These calculated values have been blurred a little, so none is exact.

The approximate HSE result for the binding energy of the complex for neutral defects (isolated defects minus complex) of the Al–Sn complex (Al_Hf–Sn_Hf) in monoclinic hafnium oxide (P2₁/c, No. 14) is -0.03 eV.
Here the binding energy of the complex for neutral defects (isolated defects minus complex) for the Mg–H complex (Mg_Hf–Hᵢ) in HZO (Pc, No. 7, an ordered alloy) (remark: the host may rearrange around Mg_Hf(0)) is given by approximate HSE as 4.61 eV.
We consider the Be–N complex (Be_Si–N_C) in 4H-silicon carbide, for which the approximate HSE binding energy of the complex for neutral defects (isolated defects minus complex) is about 4.04 eV.
The value we adopt for the approximate HSE binding energy of the complex for neutral defects (isolated defects minus complex) of C on N's site next to interstitial O in β-Si3N4 (P63/m) is about 1.6 eV.
Approximate HSE puts the binding energy of the complex for neutral defects (isolated defects minus complex) for O on As's site next to Si on Al's site in zinc-blende AlAs (F-43m) at 2.0 eV.
Entry for the P–vacancy complex (P_N–v_Ga) in wurtzite gallium nitride (remark: P_N–v_Ga(0) can rearrange into a lower defect; P_N–v_Ga can rearrange into a lower defect): approximate HSE binding energy of the complex for neutral defects (isolated defects minus complex) = about 2.51 eV.
The entry for the Bi–P complex (Bi_Ge–P_Ge) in diamond-cubic germanium records the approximate HSE binding energy of the complex for neutral defects (isolated defects minus complex) as about 0.55 eV.
Turning to the Al–C complex (Al_Si–C_N) in beta-silicon nitride (P6₃/m, No. 176), the approximate HSE binding energy of the complex for neutral defects (isolated defects minus complex) amounts to about 0.43 eV.
Going by approximate HSE, the binding energy of the complex for neutral defects (isolated defects minus complex) for F on O's site next to Sr on Zr's site in monoclinic ZrO2 (P21/c) (remark: the host may rearrange around Sr_Zr(0)) should be about 4.8 eV.
Q: What is the approximate HSE binding energy of the complex for neutral defects (isolated defects minus complex) for the Ga–H complex (Ga_Zn–Hᵢ) in wurtzite zinc oxide (P6₃mc, No. 186)? A: about -0.51 eV.
Method: approximate HSE; property: binding energy of the complex for neutral defects (isolated defects minus complex); structure: the Si–Zn complex (Si_In–Zn_Ga) in CuAu-I ordered InGaAs₂ (P-4m2, No. 115, an ordered alloy); value: 1.2 eV.
